Machine-learning estimates, not calculations

surrogate HSE06 predicts that the Te_O-F_i pair in monoclinic HfO2 has a complex binding energy, Te_O(+6) + F_i(0) → Te_O–F_i(+6) of 1.69 eV.

ML-HSE06 predicts that In on C's site next to P on C's site in 3C-SiC (F-43m) has a binding energy (positive if they attract) (Fermi level at mid-gap) of 0.04 eV.

surrogate HSE06 predicts that a complex of a Cl interstitial and interstitial Ga in wurtzite GaN has a binding energy associated with Cl_i(0) + Ga_i(+1) → Cl_i–Ga_i(+1) of 1.22 eV.

estimated HSE06 predicts that F on O's site next to Sc on Si's site in α-quartz SiO2 has a reaction energy gain for F_O(+1) + Sc_Si(0) → F_O–Sc_Si(+1) of 1.55 eV.

ML-predicted HSE06 predicts that the Fe_i-Ni_i pair in θ-Al2O3 has an equilibrium binding energy at the conduction band's bottom of 0.53 eV.

ML-HSE06 gives interstitial Mn beside Hf replacing a Mo atom in 2H-MoS2 a complex binding energy for total charge 0 of 1.97 eV.

ML-estimated HSE06 gives a nearest-neighbor pair of Ta substituting for In and Be substituting for In in CuAu-I ordered InGaAs2 (an ordered alloy) a binding energy (positive if they attract) (Be_In(-1) + Ta_In(+2) → Be_In–Ta_In(+1)) of 0.46 eV.

ML-estimated HSE06 gives Ag at a Sn site next to substitutional In on the Sn sublattice in litharge-type SnO a defect-pair binding energy for Ag_Sn(+1) + In_Sn(-1) → Ag_Sn–In_Sn(0) of 0.36 eV.

ML-HSE06 predicts that Mg on Al's site next to W on Al's site in wurtzite AlN has a fixed-charge binding energy for Mg_Al(-1) + W_Al(0) → Mg_Al–W_Al(-1) of 0.11 eV.

ML-estimated HSE06 gives substitutional strontium on the zirconium sublattice beside sulfur replacing an oxygen atom in HfZrO4 (Pc) (an ordered alloy) a charge-neutral pair binding energy of 3 eV.

ML-HSE06 gives interstitial Co next to interstitial N in c-Si a E_B (neutral) of 1.79 eV.

surrogate HSE06 gives the nearest-neighbour pair of a single Ga atom replacing In and a single P atom replacing In in bixbyite In2O3 (Ia-3) a defect-pair binding energy for Ga_In(0) + P_In(+2) → Ga_In–P_In(+2) of 0.29 eV.

ML-estimated HSE06 predicts that the V_C-K_i complex in C (Fd-3m) has a binding energy for E_F pinned at the conduction band's bottom of 7.03 eV.

ML-HSE06 predicts that Nb on Ga's site next to Te on Sb's site in zinc-blende GaSb (F-43m) has a charge-conserving binding energy for Nb_Ga(0) + Te_Sb(+1) → Nb_Ga–Te_Sb(+1) of 0.21 eV.

surrogate HSE06 predicts that one C atom in an interstitial position adjacent to the B-on-Mg substitution in rock-salt MgO has a binding energy of the neutral pair of 4.63 eV.